## YIr2(111) (Fd-3m)/CdCN2(01-12) (R-3m) stack
ML-r2SCAN+rVV10 with HSE06 band edges results
remark: this method failed a lab check
Schottky barrier height for electrons: 1.7 eV

## P6/mmm ScB2(0001) on P21/c Ba3P14(010)
ML-r2SCAN+rVV10 with HSE06 band edges results
remark: this method failed a lab check
Schottky barrier height for electrons: 1.2 eV

## YGe(111) (Cmcm)/BeP2(110) (C2/c) stack
ML-r2SCAN+rVV10 with HSE06 band edges results
remark: this method failed a lab check
Schottky barrier height for electrons: 0.7 eV

## P4/nmm InBi(001) on R-3m Bi2Te3(0001)
ML-r2SCAN+rVV10 with HSE06 band edges results
remark: this method failed a lab check
Schottky barrier height for electrons: -0.6 eV

## TiN(100) (Fm-3m)/AgInTe2(110) (I-42d) stack
ML-r2SCAN+rVV10 with HSE06 band edges results
remark: this method failed a lab check
Schottky barrier height for electrons: 0.3 eV

## P63/mmc Mg(10-11) on Pnnm PtO2(010)
ML-r2SCAN+rVV10 with HSE06 band edges results
remark: this method failed a lab check
Schottky barrier height for electrons: 0.8 eV

## C2/m TaSb2(001) on Immm Na2PtO2(001)
ML-r2SCAN+rVV10 with HSE06 band edges results
remark: this method failed a lab check
Schottky barrier height for electrons: 1.1 eV

## Cu3Au(110) (Pm-3m)/BaCu2S2(001) (Pnma) stack
ML-r2SCAN+rVV10 with HSE06 band edges results
remark: this method failed a lab check
Schottky barrier height for electrons: 1.4 eV

## HoTl(110) (Pm-3m)/CaPtF6(01-12) (R-3) stack
ML-r2SCAN+rVV10 with HSE06 band edges results
remark: this method failed a lab check; 4f levels left out
Schottky barrier height for electrons: 1.2 eV

## P6/mmm LaZn5(10-10) on R-3m Ba3V2O8(01-12)
ML-r2SCAN+rVV10 with HSE06 band edges results
remark: this method failed a lab check
Schottky barrier height for electrons: 0.7 eV

## Ag3Sn(001) (Pmmn)/Ag3PS4(010) (Pmn21) stack, lattice match 2
ML-r2SCAN+rVV10 with HSE06 band edges results
remark: this method failed a lab check
Schottky barrier height for electrons: 1.1 eV

## TaB2(0001) (P6/mmm)/InNbO4(010) (P2/c) stack
ML-r2SCAN+rVV10 with HSE06 band edges results
remark: this method failed a lab check
Schottky barrier height for electrons: 0.7 eV

## NiS(02-21) (R3m)/B6As(01-12) (R-3m) stack
ML-r2SCAN+rVV10 with HSE06 band edges results
remark: this method failed a lab check
Schottky barrier height for electrons: 1.6 eV

## La(0001) (P63/mmc)/BaGeF6(01-12) (R-3m) stack
ML-r2SCAN+rVV10 with HSE06 band edges results
remark: this method failed a lab check
Schottky barrier height for electrons: 1.0 eV

## Cu(110) (Fm-3m)/CoF2(101) (P42/mnm) stack
ML-r2SCAN+rVV10 with HSE06 band edges results
remark: this method failed a lab check
Schottky barrier height for electrons: 2.4 eV

## Im-3m W(110) on P-3m1 CaZn2As2(0001)
ML-r2SCAN+rVV10 with HSE06 band edges results
remark: this method failed a lab check
Schottky barrier height for electrons: 0.5 eV

## Fm-3m NiSi2(111) on P-3m1 SrMg2Bi2(0001)
ML-r2SCAN+rVV10 with HSE06 band edges results
remark: this method failed a lab check
Schottky barrier height for electrons: 0.6 eV

## P21212 Pd7Se4(010) on F-43m GaN(110)
ML-r2SCAN+rVV10 with HSE06 band edges results
remark: this method failed a lab check
Schottky barrier height for electrons: 1.3 eV

## NbRu(101) (P4/mmm)/C(110) (Fd-3m) stack
ML-r2SCAN+rVV10 with HSE06 band edges results
remark: this method failed a lab check
Schottky barrier height for electrons: 4.4 eV

## V2AlC(0001) (P63/mmc)/BiOCl(001) (P4/nmm) stack
ML-r2SCAN+rVV10 with HSE06 band edges results
remark: this method failed a lab check
Schottky barrier height for electrons: -0.2 eV

## Ti(10-10) (P63/mmc)/YInO3(10-10) (P63cm) stack
ML-r2SCAN+rVV10 with HSE06 band edges results
remark: this method failed a lab check
Schottky barrier height for electrons: 0.1 eV

## Ti2O(10-10) (P-3m1)/Lu2WO6(001) (P2/c) stack, lattice match 4
ML-r2SCAN+rVV10 with HSE06 band edges results
remark: this method failed a lab check
Schottky barrier height for electrons: 0.6 eV

## NiSi(001) (Pnma)/GaN(0001)A (P63mc) stack, lattice match 2
ML-r2SCAN+rVV10 with HSE06 band edges results
remark: this method failed a lab check
Schottky barrier height for electrons: 1.0 eV

## Ti2GaC(0001) (P63/mmc)/SrF2(110) (Fm-3m) stack, lattice match 2
ML-r2SCAN+rVV10 with HSE06 band edges results
remark: this method failed a lab check
Schottky barrier height for electrons: 1.5 eV